ML estimates for materials that may not exist (not first-principles results):

* Y0.5Bi0.5GaO3/CaHfO3 on PbTiO3(001): an ML model of a dielectric-dependent hybrid + SOC (remark: this method failed a lab check) hole barrier from the first layer into the second 1.21 eV
* amorphous Si92Ba5B3 oxynitride with 46% N: ML-r²SCAN+rVV10 (remark: a learned potential made the glass) density 2.83 g/cm³
* Fe3Si(110)/Lu2SiO5(11-1): ML-r²SCAN+rVV10 with HSE06 band edges (remark: this method failed a lab check) electron barrier 2.38 eV
* monolayer WSSe (S side down) on RhTe2: ML-r²SCAN+rVV10 with HSE06 band edges (remark: this method failed a lab check) electron barrier 0.88 eV
* MnNb3O8 (P21/c), Mn_{i} defect: ML-DFT-HSE06 (remark: further charges may be stable) transition level above valence band (+1/0) 1.23 eV
* Fe2Co3Ni (Cmmm): ML-DFT-r2SCAN estimated band gap 0.00 eV
* Co(10-10)/1L PtS2 contact: ML-r²SCAN+rVV10 unrelaxed work of separation 2.06 J/m²
* Sr2IrInN (P4/mmm), (110) face: ML-DFT-r2SCAN work function 2.61 eV
* Ta2AlC(0001)/Al5C3N(0001): ML-r²SCAN+rVV10 with HSE06 band edges (remark: this method failed a lab check) electron barrier 0.42 eV
* C3H2K2O5 (P21/c), (010) surface, from the bulk band edges: ML-DFT-HSE06 ionization energy 6.46 eV
* Rb2S(110) grown on WB(001), fit 2: ML-r²SCAN+rVV10 (remark: this method failed a lab check) work of separation 0.85 J/m²
* Si2N2O(100)/PbSe(100): ML-r²SCAN+rVV10 with HSE06 band edges valence offset (film less substrate) -2.96 eV
* SiC(110) [F-43m]/ε-GaSe(0001): ML-r²SCAN+rVV10 with HSE06 band edges valence offset (film less substrate) -0.88 eV
* OSeSb2 (Pca21): ML-r²SCAN+rVV10 formation energy -0.66 eV per atom
* monolayer BiOCl on CoSi2(111): ML-r²SCAN+rVV10 with HSE06 band edges (remark: this method failed a lab check) electron barrier 0.24 eV
* Al(111) on MgF2(110) (rutile structure): ML-r²SCAN+rVV10 (remark: this method failed a lab check) work of separation 0.43 J/m²
* Na3Ti3NbGeO12 (Cmc21): ML-DFT-HSE06 estimated band gap 4.13 eV
* Pd3(AsO4)2 (P-1), (011) face, from the bulk band edges: ML-DFT-HSE06 ionization energy 7.57 eV
* Al3Ag3TeS5 (P-1): ML-DFT-r2SCAN electronic permittivity 5.66
* non-crystalline Zr-Fe (50 at.% Fe, balance Zr): ML-DFT-r2SCAN (remark: a learned potential made the glass) formation energy 0.09 eV/atom
* β-Ga2O3(100) contacted by IrSn2: ML-r²SCAN with HSE06 band edges (remark: this method failed a lab check) electron barrier 0.62 eV
* silicon yttrium oxynitride glass (Y/(Si+Y) = 0.31, N/(N+O) = 0.58): ML-r²SCAN+rVV10 (remark: a learned potential made the glass) Young's modulus 146 GPa
* Ca4In(SH)S5 (P3m1), neutral In vacancy, In-rich: ML-r²SCAN+rVV10 formation energy 3.64 eV
* V5Ni4 (P41212), (110) face: an ML model of the study of adsorption in HSE06 (starting from r²SCAN's structures) adsorption energy of H by HSE06 -1.09 eV